Estimates for ideal, clean interfaces

rock-salt PaN(100) deposited on hexagonal SrPd5(10-10) was studied in estimated r²SCAN+rVV10, where its interfacial work of separation equals 4.07 J m-2.

Within estimated r²SCAN+rVV10, kagome CoSn(0001) deposited on α-Ti3AlC2(0001) is found to have an interfacial work of separation of 4.91 J m-2.

trigonal PtS2(0001) deposited on cubic BaZrO3(100) was studied in estimated r²SCAN+rVV10, where its interfacial work of separation equals 0.52 J m-2.

Within estimated r²SCAN+rVV10, orthorhombic Mo2C(010) deposited on tetragonal Sn(100) is found to have an interfacial work of separation of 2.69 J m-2.

Within estimated r²SCAN+rVV10, orthorhombic InI(001) deposited on rhombohedral RbTmS2(10-11) is found to have an interfacial work of separation of 0.49 J m-2.

Within estimated r²SCAN+rVV10, cubic YB6(111) deposited on hexagonal Nb2GaC(0001) is found to have an interfacial work of separation of 3.63 J m-2.

Re(0001) on TiAl-terminated Ti3AlN(111) (antiperovskite structure) was studied in estimated r²SCAN+rVV10 (remark: this method has passed no lab check, and failed one on pairs that react), where its interfacial work of separation equals 5.21 J m-2.

hexagonal WB2(0001) deposited on scheelite CaWO4(101) was studied in estimated r²SCAN+rVV10 (remark: this method failed a lab check: work of separation), where its interfacial work of separation equals 1.22 J m-2.

Within estimated r²SCAN+rVV10, P63/mmc K3As(0001) on Fd-3m ZnAl2O4(111) is found to have an interfacial work of separation of 2.23 J m-2.

hexagonal Ta2AlC(0001) deposited on cubic Fe4N(111) was studied in estimated r²SCAN+rVV10, where its interfacial work of separation equals 5.36 J m-2.

Within estimated r²SCAN+rVV10, WC-type MoP(10-10) deposited on wurtz-stannite Cu2HgSiSe4(010) (remark: this method failed a lab check: work of separation) is found to have an interfacial work of separation of 0.86 J m-2.

Within estimated r²SCAN+rVV10, cubic LaH2(111) deposited on fcc Al(100) is found to have an interfacial work of separation of 1.55 J m-2.

Within estimated r²SCAN+rVV10, orthorhombic AlInN2(100) [wurtzite (11-20)] deposited on tetragonal SrO2(001) is found to have an interfacial work of separation of 1.05 J m-2.

Within estimated r²SCAN+rVV10, trigonal MgBr2(0001) deposited on trigonal SrGeTeO6(0001) is found to have an interfacial work of separation of 0.28 J m-2.

hexagonal Ti(10-11) deposited on hexagonal NbSe2(0001) was studied in estimated r²SCAN+rVV10, where its interfacial work of separation equals 2.95 J m-2.

Sc(0001) on KCl(001) (rock salt structure) was studied in estimated r²SCAN+rVV10 (remark: this method failed a lab check: a work of adhesion's change between two substrates), where its interfacial work of separation equals 0.47 J m-2.

Within estimated r²SCAN+rVV10, tetragonal MnIr(110) deposited on monoclinic Cu2SnS3(010) (remark: this method failed a lab check: work of separation) is found to have an interfacial work of separation of 2.48 J m-2.

Cmcm CaTi2O4(021) on I41md TaP(101) was studied in estimated r²SCAN+rVV10, where its interfacial work of separation equals 2.84 J m-2.

Within estimated r²SCAN+rVV10, marcasite-type CuSe2(010) deposited on hexagonal AlB2(10-12) is found to have an interfacial work of separation of 1.92 J m-2.

Y(0001) on B-terminated YB2(0001) (aluminium diboride structure) was studied in estimated r²SCAN+rVV10 (remark: this method has passed no lab check, and failed one on pairs that react), where its interfacial work of separation equals 5.33 J m-2.

Within estimated r²SCAN+rVV10, hexagonal Nd(0001) deposited on SiC(111)B (F-43m) (remark: this method failed a lab check: work of separation) is found to have an interfacial work of separation of 3.88 J m-2.

Within estimated r²SCAN+rVV10, tetragonal Cu2ZnGeS4(110) deposited on cubic InP(110) is found to have an interfacial work of separation of 0.82 J m-2.

Within estimated r²SCAN+rVV10, zinc-blende ZnTe(100) deposited on tetragonal SrMoO4(001) is found to have an interfacial work of separation of 0.39 J m-2.

tetragonal Mn2Au(001) deposited on tetragonal SrMoO4(001) was studied in estimated r²SCAN+rVV10 (remark: this method failed a lab check: work of separation), where its interfacial work of separation equals 1.16 J m-2.